Approximate values from a learned model for materials that may not exist (not simulated directly)

In4Ag3Ge3F15 (P21)
functional: ML-r2SCAN+rVV10 shifted to the HSE06 gap
predicted absorption edge offset above E<sub>g</sub>: 0.16 eV

Na4Sn3S8 (R-3m)
functional: ML-r2SCAN shifted to the HSE06 gap
predicted absorption edge offset above E<sub>g</sub>: 0.54 eV

monoclinic SrGaPaO<sub>5</sub> (strontium gallium protactinium oxide) (Pm, monoclinic)
functional: ML-r2SCAN shifted to the HSE06 gap
predicted absorption edge offset above E<sub>g</sub>: 0.31 eV

rhombohedral La<sub>2</sub>ZnZrO<sub>6</sub> (lanthanum zinc zirconium oxide) (R3, rhombohedral)
functional: ML-r2SCAN shifted to the HSE06 gap + spin-orbit coupling
predicted absorption edge offset above E<sub>g</sub>: 0.18 eV

monoclinic Ag<sub>2</sub>Li<sub>4</sub>UO<sub>6</sub> (silver lithium uranium oxide) (C2/m, monoclinic)
functional: ML-r2SCAN shifted to the HSE06 gap
predicted absorption edge offset above E<sub>g</sub>: 0.29 eV

orthorhombic CaSn<sub>2</sub>VF<sub>8</sub> (calcium tin vanadium fluoride) (Cmmm, orthorhombic)
functional: ML-r2SCAN+U shifted to the HSE06 gap
predicted absorption edge offset above E<sub>g</sub>: 0.44 eV

SrCaTe2 (I41/amd)
functional: ML-r2SCAN+rVV10 shifted to the HSE06 gap
predicted absorption edge offset above E<sub>g</sub>: 0.79 eV

PtRuCl6 (C2/m)
functional: ML-r2SCAN+rVV10 shifted to the HSE06 gap
predicted absorption edge offset above E<sub>g</sub>: 0.11 eV

triclinic Ca<sub>2</sub>FeScO<sub>5</sub> (calcium iron scandium oxide) (P-1, triclinic)
functional: ML-r2SCAN+U shifted to the HSE06 gap
predicted absorption edge offset above E<sub>g</sub>: 0.13 eV

triclinic C<sub>10</sub>H<sub>8</sub>Cl<sub>2</sub>Ag<sub>2</sub>N<sub>2</sub> (P-1, triclinic)
functional: ML-r2SCAN+rVV10 shifted to the HSE06 gap
predicted absorption edge offset above E<sub>g</sub>: 0.14 eV

Rb2La2HfS6 (C2/m)
functional: ML-r2SCAN+rVV10 shifted to the HSE06 gap
predicted absorption edge offset above E<sub>g</sub>: 0.35 eV

YCo(BO3)2 (P-31c)
functional: ML-r2SCAN+U shifted to the HSE06 gap
predicted absorption edge offset above E<sub>g</sub>: 0.09 eV

monoclinic ZnNa<sub>2</sub>SiO<sub>4</sub> (Pc, monoclinic)
functional: ML-r2SCAN shifted to the HSE06 gap
predicted absorption edge offset above E<sub>g</sub>: 0.55 eV

KErNiWO6 (C2/c)
functional: ML-r2SCAN+U shifted to the HSE06 gap
remark: 4f levels left out
predicted absorption edge offset above E<sub>g</sub>: 0.12 eV

RbPN2 (C2/c)
functional: ML-r2SCAN shifted to the HSE06 gap
predicted absorption edge offset above E<sub>g</sub>: 1.01 eV

RbCaCO3(OH) (P21)
functional: ML-r2SCAN shifted to the HSE06 gap
predicted absorption edge offset above E<sub>g</sub>: 0.89 eV